Estimated by a model fitted to DFT

When Be(0001) on TiSi2(001) (C49 structure) is calculated with surrogate r²SCAN+rVV10 (remark: this method has passed no lab check, and failed one on pairs that react), the interfacial work of separation is 2.4 J m-2.